Predictions of a model fitted to DFT (not calculations).

largely disordered Zr3Os electrode on amorphous Al2O3
functional: ML-r2SCAN meta-GGA
remark: a learned potential made the glass
unrelaxed work of separation: 3.96 J/m2

crystalline Pd3Os electrode on amorphous HfO2
functional: ML-r2SCAN meta-GGA
remark: a learned potential made the glass
unrelaxed work of separation: 1.40 J/m2